Output of a DFT surrogate for materials that may not exist (not simulated directly).

[ML-r2SCAN meta-GGA] BaSrCuH3N2 in P21/c: electron effective mass along the c axis = 0.67 m_e
[ML-r2SCAN+rVV10] Mg9SnGe3Te13 in No. 1: electron effective mass along the c axis = 0.78 m_e
[ML-r2SCAN meta-GGA] Rb3Pb2SnF9 in No. 164: electron effective mass along the c axis = 1.03 m_e
[ML-r2SCAN+U] Cd2VO4(OH) in No. 62: electron effective mass along the c axis = 4.4 m_e
[ML-r2SCAN+rVV10] Ra2SeO in No. 166: electron effective mass along the c axis = 0.42 m_e
[ML-r2SCAN meta-GGA] RaNi2O4 in No. 88: electron effective mass along the c axis = 4.4 m_e
[ML-r2SCAN+U] NaPb3FeO6 in R-3c: electron effective mass along the c axis = 1.76 m_e
[ML-r2SCAN meta-GGA] Li2SO4 in I-42m: electron effective mass along the c axis = 0.63 m_e
[ML-r2SCAN meta-GGA] CsLaMo2O8 in No. 147: electron effective mass along the c axis = 5.7 m_e
[ML-r2SCAN+rVV10] Zn2SrGaTe4 in No. 58: electron effective mass along the c axis = 0.49 m_e
[ML-r2SCAN+rVV10] Cs2PaAt5Cl in I4mm: electron effective mass along the c axis = 12.5 m_e
[ML-r2SCAN meta-GGA] Ra3In2O5Br2 in No. 139: electron effective mass along the c axis = 0.51 m_e